Estimates, from a fitted model

Columns: ML-estimated bulk modulus [gigapascals]; ML-estimated Hill shear modulus [GPa]; ML-estimated volume per atom [Å³/atom]; ML-estimated Young's modulus [GPa]
AsSCl (Pmmn) is 14.9 10 25 23.5
Ti₀.₅₁V₀.₄₉ (Im3̄m) is 122 30 15.8 76
Tb5Se7 is 77 34 24 88
FeTm₆BrO₁₀ is 138 60 13.9 153
YZnSi₄N₇ is 197 110 10.9 293
GaCd is 55 13 20 35.7
Mg₀.₇Mn₀.₃Cr₂O₄ is 198 77 10.4 197
NaBrO2 is 24.9 12 16.3 32.4
SnZnCaO₄ is 135 58 12.5 152
Ti1.22Fe1.78O4 is 149 52 11.0 141
PrPd1.4Zn0.6 is 87 24 20 69
MgGa12Si2 (Pnma) is 62 27 18.8 73
InEuO₃ is 167 66 13.5 174
KScN₄H₈ (C2/c) is 24.5 15 10.5 37.6
Ba0.99Sr0.01MoO3 is 178 80 13.3 218
Li₅Si₃ (Ama2) is 39.9 31 15.7 74
SiSn2Pd2S8 is 28.1 15 22 39.2
ZnPbO₃ is 155 44 12.3 118
Ir₃₄Y₄Na is 271 130 15.7 342
molybdenum monocarbide is 351 240 10.3 546
PbGe₆S₈ is 29.2 15 23 38.2
Sc₀.₀₅Ti₀.₉₅C₀.₉₆ is 239 180 10.7 441
MgAs2SeO8 is 53 35 12.9 88
FeNb₄Te₈ is 58 32 25 82